ScNi₄Ir (F4̄3m, No. 216), (110)-oriented surface
functional: ML-RPBE
E_ads(O) from RPBE: -0.86 eV

ZrTi₃N₄ (Pm3̄m, No. 221), (100)-oriented surface
functional: ML-RPBE
E_ads(H) from RPBE: 0.00 eV

ScCo3Ge2 (C2/m), (20-1) surface
functional: an ML model of the study of adsorption in HSE06+D4 (starting from r²SCAN's structures)
S* adsorption energy ΔE_ads (hybrid DFT, HSE06+D4): -2.44 eV

Mn₂Au₃ (I4/mmm, No. 139), (001)-oriented surface
functional: an ML model of the study of adsorption in HSE06+D4 (starting from r²SCAN's structures)
CO adsorption energy (HSE06+D4): -0.62 eV

Zr₃Cu₂ (I4/mmm, No. 139), (001)-oriented surface
functional: ML-RPBE
E_ads(O) from RPBE: -2.28 eV

LaTaNi2Si2 (P63/mmc), (10-10) surface
functional: ML-r2SCAN
r²SCAN adsorption energy of H: -1.06 eV

PdIrV₃ (Cmcm, No. 63), (131)-oriented surface
functional: ML-RPBE
RPBE Ead(CO): -1.84 eV

Na2Sr9SiAs2P42 (P-1), (001) surface
functional: an ML model of the study of adsorption in HSE06+D4 (starting from r²SCAN's structures)
H* adsorption energy ΔE_ads (hybrid DFT, HSE06+D4): 0.08 eV

Ba₃ZnRu₂O₉ (P6₃/mmc, No. 194), (101̄0)-oriented surface
functional: ML-r2SCAN
E_ads of CO (r2SCAN): -0.68 eV

Ca₇Ag₁₄P₃Pd₇ (Amm2, No. 38), (104)-oriented surface
functional: an ML model of the study of adsorption in HSE06 (starting from r²SCAN's structures)
HSE06 adsorption energy of N: 0.75 eV

Sr₂RhPtZn₆ (Fm3̄m, No. 225), (110)-oriented surface
functional: an ML model of the study of adsorption in HSE06+D4 (starting from r²SCAN's structures)
S* adsorption energy ΔE_ads (hybrid DFT, HSE06+D4): -2.19 eV

Ta3Pd5 (P-62m), (10-12) surface
functional: an ML model of the study of adsorption in HSE06+D4 (starting from r²SCAN+rVV10's structures)
S* adsorption energy ΔE_ads (hybrid DFT, HSE06+D4): -3.07 eV

VCr₃Ga₂C₂ (P3m1, No. 156), (112̄0)-oriented surface
functional: ML-RPBE
E_ads(S) from RPBE: -2.02 eV

Fe3Pd4Si4 (Pmmm), (212) surface
functional: ML-r2SCAN
r²SCAN adsorption energy of S: -1.61 eV

AgGaSn₂Bi₄ (P2₁/m, No. 11), (010)-oriented surface
functional: an ML model of the study of adsorption in HSE06+D4 (starting from r²SCAN's structures)
O* adsorption energy ΔE_ads (hybrid DFT, HSE06+D4): 0.85 eV

NiCuZnPd (F-43m), (110) surface
functional: an ML model of the study of adsorption in HSE06+D4 (starting from r²SCAN's structures)
OH adsorption energy (HSE06+D4): -0.18 eV

NaInP₂ (P4̄2₁m, No. 113), (101)-oriented surface
functional: an ML model of the study of adsorption in HSE06 (starting from r²SCAN's structures)
HSE06 adsorption energy of O: 0.28 eV

BaBi(CO₃)₂ (C2/c, No. 15), (101̄)-oriented surface
functional: an ML model of the study of adsorption in HSE06+D4 (starting from r²SCAN's structures)
F* adsorption energy ΔE_ads (hybrid DFT, HSE06+D4): -0.11 eV

InAs2Te (P4/mmm), (102) surface
functional: ML-RPBE
RPBE Ead(OH): 0.25 eV

CaZn₃ (Pmmn, No. 59), (001)-oriented surface
functional: ML-RPBE
RPBE Ead(CO): -0.53 eV

NaCu₃₀Zn₂₀AlGe₄ (C2/m, No. 12), (001)-oriented surface
functional: ML-RPBE
RPBE Ead(CO): -0.43 eV

LiRu₂Bi (Fm3̄m, No. 225), (111)-oriented surface
functional: ML-BEEF-vdW, on RPBE's structures
BEEF-vdW-computed energy of adsorption for OOH: 2.67 eV

Ta₂ZrC₃ (I4/mmm, No. 139), (110)-oriented surface
functional: ML-r2SCAN
r²SCAN adsorption energy of O: -0.35 eV

VMnGeO (P3̄m1, No. 164), (0001)-oriented surface
functional: ML-RPBE
E_ads(N) from RPBE: 0.09 eV